cubic HgCsF3 in #221 by ML-r2SCAN -> bulk modulus K 60 GPa
monoclinic Na3BiLa2O6 in #4 by ML-r2SCAN -> bulk modulus K 67 GPa
monoclinic Sr2Al2GeH12C6O9 in #15 by ML-r2SCAN -> bulk modulus K 32.0 GPa
tetragonal Co5Sc2SiB2 in #127 by ML-r2SCAN -> bulk modulus K 206 GPa
Ho2Ru3Ge5 in Ibam by ML-r2SCAN -> bulk modulus K 150 GPa
Ta3Au2Se in P4/nmm by ML-r2SCAN+rVV10 -> bulk modulus K 95 GPa
tetragonal W2Ti12Hf3N18 in #87 by ML-PBEsol -> bulk modulus K 304 GPa
SrSn8 in R-3m by ML-r2SCAN -> bulk modulus K 40.9 GPa
tetragonal GaNaPo2 in #140 by ML-r2SCAN+rVV10 -> bulk modulus K 24.4 GPa
trigonal ZnIn2Au4Sb3 in #156 by ML-r2SCAN -> bulk modulus K 77 GPa
rhombohedral YCa2Te2 in #166 by ML-r2SCAN+rVV10 -> bulk modulus K 34.8 GPa
tetragonal VLuO in #136 by ML-r2SCAN -> bulk modulus K 142 GPa
AlV8Ga3Ni2Sb6O36 in Cm by ML-r2SCAN+U -> bulk modulus K 97 GPa
MnO(PO4) in C2/c by ML-r2SCAN+U -> bulk modulus K 94 GPa
trigonal Y2ZnAg2S5 in #156 by ML-r2SCAN -> bulk modulus K 67 GPa
monoclinic AlAuP in #14 by ML-r2SCAN+rVV10 -> bulk modulus K 93 GPa
rhombohedral Ag6Zn4YbNa18 in #166 by ML-r2SCAN -> bulk modulus K 17.3 GPa
orthorhombic Pt2NiMn3O9 in #31 by ML-r2SCAN -> bulk modulus K 193 GPa
La3Rh2Pt in R-3 by ML-r2SCAN -> bulk modulus K 79 GPa
tetragonal VLaAgO4 in #82 by ML-r2SCAN -> bulk modulus K 100 GPa
rhombohedral SnGeS2 in #160 by ML-r2SCAN+rVV10 -> bulk modulus K 31.9 GPa
tetragonal VNa2LiS4 in #121 by ML-r2SCAN -> bulk modulus K 28.9 GPa
tetragonal Te2Pd15Pt6Se in #139 by ML-r2SCAN -> bulk modulus K 157 GPa
triclinic Pd2Ni9Sc2Mg3Y in #1 by ML-r2SCAN -> bulk modulus K 130 GPa
Sc5IrAg4 in P4/mmm by ML-r2SCAN -> bulk modulus K 99 GPa
Mn4Co4Rh4SnSb3 in P4mm by ML-r2SCAN -> bulk modulus K 171 GPa
SrPb2BiAuS5 in Cm by ML-r2SCAN -> bulk modulus K 38.7 GPa
orthorhombic YErHoGdO6 in #73 by ML-r2SCAN -> bulk modulus K 154 GPa
Hf2Be2Ga in P4/mbm by ML-r2SCAN -> bulk modulus K 132 GPa
tetragonal Ni2CuCdO4 in #82 by ML-r2SCAN+U -> bulk modulus K 148 GPa
hexagonal Cd2AlCaNa3F12 in #194 by ML-r2SCAN -> bulk modulus K 68 GPa
hexagonal Zn3Pt2PdHf3 in #189 by ML-r2SCAN -> bulk modulus K 161 GPa